# Output of a DFT surrogate

| crystal | space group | functional | intrinsic resistivity at 300 K [micro-ohm cm] |
|---|---|---|---|
| cubic Au2TaGa | Fm-3m | ML-DFT-PBEsol | 38.7 |